Rough figures, taken from calculations and perturbed at random.

Q: What is the approximate PBE0 pair binding energy (> 0 is attractive) for (Ca_Zr-Hf_Zr)^2- formed from Ca_Zr^2- + Hf_Zr^0 for zirconium-site calcium neighboring zirconium-site hafnium in monoclinic zirconium(IV) oxide? A: 0.14 eV.
The approximate HSE06 + spin-orbit coupling ΔE_seg (bulk reference) for the boron dopant occupying germanium site 3, surrounded by 5 Ti, 1 Ge and 1 Si, in the film of an a-Ti0.50(Si,Ge)0.50-on-Si0.5Ge0.5 contact (sample 13) is -0.9 eV.
For the conduction band step from GaN to AlSb of the F-43m AlSb(110)/F-43m GaN(110) heterointerface, approximate r2SCAN+rVV10 with HSE06 band edges yields about -0.63 eV.
Result for hafnium-site scandium neighboring hafnium-site strontium in monoclinic hafnium(IV) oxide (remark: the host may rearrange around Sc_Hf–Sr_Hf(0); the host may rearrange around Sr_Hf(0)), approximate HSE06 level, pair binding energy (> 0 is attractive) for neutral pair from neutral constituents: 1.34 eV.
